{"formula": "AgGePS", "sg": "R3m, rhombohedral", "case": "Ge_Ag", "xc": "ML-r²SCAN with HSE06 band edges", "remark": "further charges may be stable", "E(+1/0) - E_VBM [eV]": 0.63}
{"formula": "aluminum calcium silicon oxide glass (Al0.43Ca0.35Si0.22O1.435)", "xc": "ML-r²SCAN with HSE06's shift", "remark": "a learned potential made the glass; this method failed a lab check", "estimated band gap energy by the Tauc method [eV]": 5.89}
{"formula": "Zr3SiS", "sg": "Cmcm", "xc": "ML-DFT-r2SCAN", "bulk modulus B_0 [GPa]": 139}
{"formula": "Au4Cd3P4", "sg": "Immm, orthorhombic", "xc": "ML-DFT-HSE06", "estimated VBM–CBM gap [eV]": 0.00}
{"formula": "vanadium monoantimonide", "sg": "P-6m2, hexagonal", "case": "(11-20) surface", "xc": "ML-DFT-r2SCAN", "surface energy [J m⁻²]": 1.15}
{"formula": "Cl6InK3", "sg": "P21/c, monoclinic", "xc": "ML-r²SCAN+rVV10", "formation energy from the elements [eV atom⁻¹]": -2.01}
{"formula": "amorphous Si61Sc39 oxide", "xc": "an ML model of a learned potential", "density (d) [g/cm³]": 2.73}
{"formula": "largely disordered LaRe/a-HfO2 stack", "xc": "ML-DFT-r2SCAN", "remark": "a learned potential made the glass; this method failed a lab check", "EWF [eV]": 3.34}
{"formula": "Al8Ba4CdMg7N16", "sg": "Cm, monoclinic", "xc": "ML-r²SCANh", "remark": "without LO-TO splitting", "highest-frequency Γ mode without LO–TO splitting [1/cm]": 775}
{"formula": "YPt3 on Ge(110)", "xc": "ML-r²SCAN with HSE06 band edges", "remark": "this method failed a lab check", "n-type barrier height [eV]": 0.63}
{"formula": "La3WO6(BO3)", "sg": "P63", "xc": "ML-DFT-r2SCAN", "static k value": 17.7}
{"formula": "YGa6 on CdZnTe2(001)", "xc": "ML-DFT-r2SCAN", "specific interfacial energy [J m⁻²]": -0.16}